Surrogate-model predictions

We ran ML-estimated r2SCAN+rVV10 on Ta(110) bonded to MgWO4(010) (wolframite type) (remark: this method failed a lab check: a work of adhesion's change between two substrates) and found that its reversible work per unit area to separate the interface into two free surfaces is 1.69 J/m². We ran ML-estimated r2SCAN+rVV10 on Im-3m W(110) on F-43m GaSb(110) (remark: this method failed a lab check: work of separation) and found that its work per unit area to separate the interface into two free surfaces is 2.59 J/m². We ran ML-estimated r2SCAN+rVV10 on hexagonal Nb2GaC(0001) on trigonal MgO2H2(0001) (remark: this method failed a lab check: work of separation) and found that its work per unit area to separate the interface into two free surfaces is 0.82 J/m². When trigonal Ta2C(01-11) on cubic AuZn(100) is calculated with ML-estimated r2SCAN+rVV10, the work per unit area to separate the interface into two free surfaces is 3.1 J/m². We ran ML-estimated r2SCAN+rVV10 on P63/mmc MnTe(10-12) on I41/a CaMoO4(101) and found that its work per unit area to separate the interface into two free surfaces is 0.59 J/m². We ran ML-estimated r2SCAN+rVV10 on Im-3m Na(111) on Pnnm RuP2(001) (remark: this method failed a lab check: work of separation) and found that its work per unit area to separate the interface into two free surfaces is 1.6 J/m². When P63/mmc Zr2InN(0001) on Fm-3m Co2FeAl(110) is calculated with ML-estimated r2SCAN+rVV10, the work per unit area to separate the interface into two free surfaces is 4.45 J/m². When hexagonal ScB2(0001) on orthorhombic Cr3C2(101) is calculated with ML-estimated r2SCAN+rVV10, the work per unit area to separate the interface into two free surfaces is 5.3 J/m². We ran ML-estimated r2SCAN+rVV10 on cubic TiIr3(110) on hexagonal NiSb(10-11) and found that its work per unit area to separate the interface into two free surfaces is 3.75 J/m². When CuZn(110) on Hf-ended SrHfO3(101) (orthorhombic perovskite structure) is calculated with ML-estimated r2SCAN+rVV10 (remark: this method failed a lab check: a work of adhesion's change between two substrates), the reversible work per unit area to separate the interface into two free surfaces is 1.12 J/m². When tetragonal MnF2(100) on orthorhombic P(010) is calculated with ML-estimated r2SCAN+rVV10, the work per unit area to separate the interface into two free surfaces is 0.28 J/m². We ran ML-estimated r2SCAN+rVV10 on cubic V3Sn(100) on cubic BAs(100) (remark: this method failed a lab check: work of separation) and found that its work per unit area to separate the interface into two free surfaces is 3.08 J/m². We ran ML-estimated r2SCAN+rVV10 on ZrSi2-type HfGe2(021) on β-NaN3(11-20) (remark: this method failed a lab check: work of separation) and found that its work per unit area to separate the interface into two free surfaces is 0.4 J/m². When fcc Pt(100) on tetragonal MnPd(101) is calculated with ML-estimated r2SCAN+rVV10, the work per unit area to separate the interface into two free surfaces is 4.4 J/m². We ran ML-estimated r2SCAN+rVV10 on α2-Ti3Al(0001) on D03 Fe3Si(111) and found that its work per unit area to separate the interface into two free surfaces is 3.86 J/m². When cubic LaRu2(111) on β-Zr2N2S(0001) is calculated with ML-estimated r2SCAN+rVV10 (remark: this method failed a lab check: work of separation), the work per unit area to separate the interface into two free surfaces is 1.96 J/m². We ran ML-estimated r2SCAN+rVV10 on orthorhombic Ir2Si(001) on η′-Cu6Sn5(110) and found that its work per unit area to separate the interface into two free surfaces is 2.92 J/m². When hexagonal NbN(10-10) on α2-Ti3Al(20-21) is calculated with ML-estimated r2SCAN+rVV10, the work per unit area to separate the interface into two free surfaces is 4.21 J/m². We ran ML-estimated r2SCAN+rVV10 on hexagonal YCu5(11-21) on trigonal CaCd2Sb2(10-11) (remark: this method failed a lab check: work of separation) and found that its work per unit area to separate the interface into two free surfaces is 1.64 J/m². We ran ML-estimated r2SCAN+rVV10 on hexagonal BaAg5(10-10) on NaTl-type LiGa(100) and found that its work per unit area to separate the interface into two free surfaces is 1.68 J/m². We ran ML-estimated r2SCAN+rVV10 on pyrite-type PdSb2(110) on tetragonal ScVO4(101) (remark: this method failed a lab check: work of separation) and found that its work per unit area to separate the interface into two free surfaces is 0.73 J/m². We ran ML-estimated r2SCAN+rVV10 on scheelite CaWO4(001) on cubic BaSe(100) and found that its work per unit area to separate the interface into two free surfaces is 0.39 J/m². We ran ML-estimated r2SCAN+rVV10 on D0a TaNi3(001) on orthorhombic BaBr2(001) (remark: this method failed a lab check: work of separation) and found that its work per unit area to separate the interface into two free surfaces is 0.86 J/m². We ran ML-estimated r2SCAN+rVV10 on P3121 Se(10-10) on Cmcm Ca3VN3(010) and found that its work per unit area to separate the interface into two free surfaces is 0.83 J/m².